Machine-learning estimates, not calculations

Compound; Space group; Case; Method; Remark; Result
h-BN; P63/mmc; C on B's site next to interstitial Cl; ML-predicted HSE06; shallow levels aren't counted; (−/0) CTL above the VBM 5.09 eV
quartz (silicon dioxide); P3_221; P-on-Si substitution adjacent to a Te-on-O substitution; ML-estimated HSE06; shallow levels aren't counted; (2+/3+) CTL above the VBM 0.16 eV
2H-molybdenum disulphide; -; K-on-Mo substitution adjacent to a P-on-S substitution; ML-HSE06; shallow levels aren't counted; (2−/−) CTL above the VBM 0.83 eV
alpha-gallium(III) nitride; -; Be-on-Ga substitution adjacent to a La-on-Ga substitution; ML-HSE06; shallow levels aren't counted; (0/+) CTL above the VBM 0.37 eV